ML-HSE06 + SOC gives the junction between Ga0.375In0.625As and In0.75Ga0.25As0.25P0.75 on a (001) GaAs substrate (remark: this method failed a lab check) a band offset CBM(In0.75Ga0.25As0.25P0.75) − CBM(In0.625Ga0.375As) of 0.30 eV.